Estimates from a network trained on simulations (not first-principles results).

1. tetragonal Lu1 S4 V1 in No. 141, migration of the lutetium vacancy, ion charge: 3, path: the easiest: ML-r2SCAN on a learned potential's paths migration barrier 1.58 eV
2. orthorhombic Bi2 Cs1 Cu1 S4 in No. 36, migration of the copper vacancy, ion charge: 1, path: the easiest: ML-HSE06 on a learned potential's paths migration barrier 0.84 eV
3. tetragonal Al1 Li1 Se2 in No. 122, Li_i migration, ion charge: 1, path: the easiest: ML-r2SCAN on a learned potential's paths migration barrier 0.36 eV
4. trigonal Ba1 O3 Zr1 in No. 156, Ba_i migration, ion charge: 2, path: the easiest: ML-r2SCAN on a learned potential's paths migration barrier 0.43 eV